Estimates, from a fitted model

Parameter used for Ti0.54Ta0.22V0.144Si0.096C — ML-estimated elastic modulus E: 390 gigapascals

At room temperature the ML-estimated band gap of Mg0.61Mn0.39SiN2 is approximately 4.46 eV.

Answer: the room-temperature ML-estimated band gap of Ca2RbBF2O3 is 7.64 electron-volts.

By comparison, the ML-estimated refractive index of Bi2H8Cd2S3O12 is 1.78.

Students should remember that FeAsSe2O [P4/nmm] has an ML-estimated band gap energy of 0.60 electron volts.

The ML-estimated phononic thermal conductivity of BeAs2Sn is 11 W/(m K) at ambient temperature.

Ba2Zr2Tl4CO10 — ML-estimated band gap: 3.1 eV

The ML-estimated volume per atom of Mo3BiRb2KO12 is roughly 17.66 Å³.